Estimates, from a fitted model

Columns: ML-estimated band gap energy [electron volts]; ML-estimated bulk modulus K [GPa]; ML-estimated thermal conductivity [W m⁻¹ K⁻¹]
BiLi2RbCl6 (space group Fm-3m, No. 225) 3.42, 20, 0.49
Li$_{0.7}$K$_{0.3}$F 11.76, 48, 4.3
Ba$_{5}$Hf$_{2}$N$_{6}$ 1.58, 68, 1.7
Sc2Se3 1.52, 56, 2.9
SnH$_{5}$CI$_{2.01}$Cl$_{0.99}$N$_{2}$ 1.99, 10, 1.0
orthorhombic Ba$_{0.5}$Ca$_{0.5}$SmCuS$_{3}$ (space group Cmcm, orthorhombic) 2.19, 59, 1.1
InLiSe$_{1.7}$S$_{0.3}$ 2.67, 35, 2.5
Sr2TaO3N (space group Cmcm) 2.17, 140, 2.7